Machine-learning estimates, not calculations

monoclinic HfO2 in P21/c, Ta on Hf's site next to interstitial Co
functional: ML-estimated HSE06
remark: shallow levels aren't counted
trap level E_t − E_v (2+/+): 3.8 eV

4H-SiC in P63mc, Al on Si's site next to Sb on Si's site
functional: estimated HSE06
pairing energy (positive if bound) for (Al(Si)–Sb(Si))^{×} formed from Al(Si)′ + Sb(Si)^{•}: 0.41 eV